hexagonal CaMg$_{4}$Cu$_{2}$W in P6$_{3}$/mmc / ML-r²SCAN / magnitude of the spin polarization at the Fermi level 1.6 %
RbPr(SeO4)2 in P-1 / ML-r²SCAN / Fröhlich electron-phonon coupling parameter for holes 11.8
NdSe$_{2}$(100)/perovskite CaSnO$_{3}$(100) junction / ML-r²SCAN+rVV10 / shortest film–substrate distance 2.28 Å
orthorhombic Ra$_{4}$RhAsO$_{8}$ in Cmmm / ML-HSE / below-gap reflectance 0.128
triclinic Y$_{8}$C$_{3}$AsS$_{4}$ in P1 / ML-r²SCAN / interband ε$_{2}$ at 2 eV 5.62
cubic MgZnGePdAuC in F$\bar{4}$3m / ML-r²SCAN / wavelength of the dip in R(λ) 487 nm
monoclinic Tl$_{2}$Ag$_{2}$P$_{2}$Se$_{6}$ in C2/m / ML-r²SCAN+rVV10 shifted to the HSE06 gap / optical anisotropy Δn (589 nm) 0.244
orthorhombic ScGaAs$_{2}$ in Pmc2$_{1}$ / ML-r²SCAN+rVV10 / splitting of the top two valence bands 0.077 eV
monoclinic YPdZn$_{3}$ in P2$_{1}$/m / ML-r²SCAN / solar absorptance at zero transmittance 33.2 %
RbSO3F in P21, F vacancy / ML-HSE (remark: further charges may be stable) / acceptor level (-/0) below E$_{c}$ 3.45 eV
TeO3 in Cmcm / ML-HSE / index of refraction (n) 1.94
tetragonal ordered Ti$_{0.2}$Hf$_{0.8}$Pd$_{3}$ in P4/mmm / ML-r²SCAN / minimum plasma frequency 1.88 eV